Machine-learning estimates, not calculations

fcc Pd(100)/monoclinic Ta2Te3(20-1) by ML-estimated r2SCAN+rVV10 => work per unit area to separate the interface into two free surfaces 1.67 J/m^2
cubic LaZn(110)/tetragonal TiAl3(001) by ML-estimated r2SCAN+rVV10 => work per unit area to separate the interface into two free surfaces 2.58 J/m^2
γ′-Cu3Al(100)/orthorhombic Ir2Si(010) by ML-estimated r2SCAN+rVV10 => work per unit area to separate the interface into two free surfaces 3.86 J/m^2
Fd-3m ScNi2(111) on P6/mmm ScB2(0001) by ML-estimated r2SCAN+rVV10 => work per unit area to separate the interface into two free surfaces 5.38 J/m^2
R-3m MoB2(10-11) on P4/nmm NaMgAs(101) by ML-estimated r2SCAN+rVV10 (remark: this method failed a lab check: work of separation) => work per unit area to separate the interface into two free surfaces 1.5 J/m^2
I-42m V3S(100) on F-43m GaN(100) by ML-estimated r2SCAN+rVV10 (remark: this method failed a lab check: work of separation) => work per unit area to separate the interface into two free surfaces 4.73 J/m^2
Fd-3m LaRu2(110) on I-42d CuInS2(110) by ML-estimated r2SCAN+rVV10 (remark: this method failed a lab check: work of separation) => work per unit area to separate the interface into two free surfaces 2.26 J/m^2
fcc Pt(111)/cubic CsPbF3(110) by ML-estimated r2SCAN+rVV10 (remark: this method failed a lab check: work of separation) => work per unit area to separate the interface into two free surfaces 0.76 J/m^2
rhombohedral KLaTe2(11-20)/cubic PbSe(111) by ML-estimated r2SCAN+rVV10 => work per unit area to separate the interface into two free surfaces 0.49 J/m^2
WC-type MoP(0001)/cubic CdS(111)A by ML-estimated r2SCAN+rVV10 (remark: this method failed a lab check: work of separation) => work per unit area to separate the interface into two free surfaces 2.45 J/m^2
bcc W(100)/tetragonal TlAlF4(001) by ML-estimated r2SCAN+rVV10 (remark: this method failed a lab check: work of separation) => work per unit area to separate the interface into two free surfaces 0.59 J/m^2
hexagonal Ti(10-10)/Heusler Co2FeGa(100) by ML-estimated r2SCAN+rVV10 => work per unit area to separate the interface into two free surfaces 4.82 J/m^2
Fm-3m Cu(110) on R-3m Pt2Te3(0001) by ML-estimated r2SCAN+rVV10 => work per unit area to separate the interface into two free surfaces 1.4 J/m^2
tetragonal Mn2Au(001)/Heusler Co2FeSi(110) by ML-estimated r2SCAN+rVV10 => work per unit area to separate the interface into two free surfaces 3.68 J/m^2
interface between Pb(001) and TiAl-ended antiperovskite-structured Ti3AlN(111) by ML-estimated r2SCAN+rVV10 (remark: this method has passed no lab check, and failed one on pairs that react) => reversible work per unit area to separate the interface into two free surfaces 1.92 J/m^2
rock-salt InTe(100)/tetragonal SrGa4(103) by ML-estimated r2SCAN+rVV10 => work per unit area to separate the interface into two free surfaces 0.89 J/m^2
rock-salt NdS(100)/cubic BaS(100) by ML-estimated r2SCAN+rVV10 (remark: this method failed a lab check: work of separation) => work per unit area to separate the interface into two free surfaces 0.48 J/m^2
I4/m Ti4O5(001) on P4/mmm PdHg(101) by ML-estimated r2SCAN+rVV10 => work per unit area to separate the interface into two free surfaces 1.83 J/m^2
hcp Os(0001)/trigonal SrMg2Sb2(10-11) by ML-estimated r2SCAN+rVV10 (remark: this method failed a lab check: work of separation) => work per unit area to separate the interface into two free surfaces 1.59 J/m^2
tetragonal MnGa(001)/cubic TmMg(110) by ML-estimated r2SCAN+rVV10 => work per unit area to separate the interface into two free surfaces 2.84 J/m^2
trigonal MgI2(0001)/orthorhombic BaCu2Se2(100) by ML-estimated r2SCAN+rVV10 => work per unit area to separate the interface into two free surfaces 0.31 J/m^2
Ru(0001) on TiAl-ended Ti3AlC(001) (antiperovskite structure) by ML-estimated r2SCAN+rVV10 (remark: this method has passed no lab check, and failed one on pairs that react) => reversible work per unit area to separate the interface into two free surfaces 4.38 J/m^2
rhombohedral RbTbSe2(10-14)/rhombohedral NaNO3(10-11) by ML-estimated r2SCAN+rVV10 => work per unit area to separate the interface into two free surfaces 0.43 J/m^2
fcc Pd(110)/rhombohedral B6As(10-11) by ML-estimated r2SCAN+rVV10 (remark: this method failed a lab check: work of separation) => work per unit area to separate the interface into two free surfaces 3.65 J/m^2